# Machine-learning estimates for possibly hypothetical materials (not calculations)

tetragonal SrLa2NiCo (No. 123); ML-r2SCAN; density of states at the Fermi level: 0.8 per eV per atom
InTaO4(11-1) (P2/c) on SrIn2P2(0001) (P6_3/mmc); ML-r²SCAN+rVV10 with HSE06 band edges; band offset CBM(InTaO4) − CBM(SrIn2P2): 0.8 eV
tetragonal Sr2NiZn3Ga4 (No. 115); ML-r2SCAN; R at λ = 650 nm: 66 %
monoclinic Hf6CO2N2 (No. 12); ML-r2SCAN; R at λ = 633 nm: 56 %